Estimates from a network trained on simulations for real and hypothetical materials.

compound & symmetry & functional & result \\
\hline
cobalt tin gold sulfide (Co$_{4}$Sn$_{4}$Au$_{24}$S$_{25}$) & Pc & ML-DFT-r2SCAN & hole mass 2.1 m_e \\
aluminum telluride (AlTe) & P-6m2 & ML-r²SCAN+rVV10 & hole mass 0.4 m_e \\
MgSbS$_{2}$Cl & C2/m & ML-r²SCAN+rVV10 & hole mass 1.4 m_e \\
Ni$_{3}$BBrO$_{8}$ & P1 & ML-r²SCAN+U & hole mass 8 m_e \\
C$_{3}$H$_{8}$MnN$_{2}$O$_{6}$ & P2$_{1}$2$_{1}$2$_{1}$ & ML-r²SCAN+rVV10 & hole mass 21 m_e \\
SbS$_{2}$F$_{6}$ & P2$_{1}$/c & ML-r²SCAN+rVV10 & hole mass 15 m_e \\
ordered Sr$_{0.8}$Ca$_{0.2}$Te & I4/m & ML-DFT-r2SCAN & hole mass 0.7 m_e \\
CsRbPdBr4 & Pmmm & ML-r²SCAN+rVV10 & hole mass 5 m_e \\
PtW3(PO4)6 & P1 & ML-r²SCAN+U & hole mass 15 m_e \\
rubidium lead oxide (Rb$_{2}$PbO$_{3}$) & Cmc2$_{1}$ & ML-DFT-r2SCAN & hole mass 8 m_e \\
NiLaCoNbO6 & Pc & ML-r²SCAN+U & hole mass 9 m_e \\
C$_{10}$H$_{24}$N$_{2}$O$_{4}$ & C2/m & ML-r²SCAN+rVV10 & hole mass 8 m_e \\
RbSc$_{5}$Se$_{6}$S$_{2}$ & P-1 & ML-r²SCAN+rVV10 & hole mass 0.6 m_e \\
F$_{10}$H$_{4}$N$_{2}$S$_{6}$ & P-1 & ML-r²SCAN+rVV10 & hole mass 6 m_e \\
PbCoHBAs$_{2}$O$_{9}$ & P-1 & ML-r²SCAN+U & hole mass 12 m_e \\
manganese scandium platinum oxide (MnSc$_{2}$PtO$_{6}$) & R3 & ML-r²SCAN+U & hole mass 7 m_e \\
rubidium barium magnesium selenide (Rb$_{2}$BaMg$_{2}$Se$_{4}$) & C2/m & ML-r²SCAN+rVV10 & hole mass 1.5 m_e \\
calcium tin manganese oxide (Ca$_{4}$Sn$_{3}$MnO$_{12}$) & I4/mmm & ML-r²SCAN+U & hole mass 2.7 m_e \\
Rb12BiBTe2O15 & C2 & ML-DFT-r2SCAN & hole mass 17 m_e \\
magnesium aluminum nitride (Mg$_{3}$Al$_{4}$N$_{6}$) & P-3m1 & ML-HSE06 with spin-orbit coupling where it matters, averaged at 300 K, over all directions & mean hole mass in HSE06 1.7 mₑ \\
KSb$_{3}$I$_{4}$ & P4$_{2}$/n & ML-r²SCAN+rVV10, without spin-orbit coupling, averaged at 300 K, over all directions & mean hole mass 1.1 mₑ \\
BaMgZnV$_{2}$O$_{8}$ & Iba2 & ML-DFT-r2SCAN & hole mass 7 m_e \\
lithium ruthenium nitride (Li$_{2}$RuN$_{2}$) & P-3m1 & ML-DFT-r2SCAN & hole mass 1.0 m_e \\
Li$_{8}$MnTe$_{3}$O$_{4}$F$_{16}$ & Cmcm & ML-r²SCAN+rVV10 & hole mass 30 m_e \\